At the ML-r2SCAN level, TaBiO4 [Cmc21] shows a r2SCAN band gap before spin-orbit correction of 3.26 eV.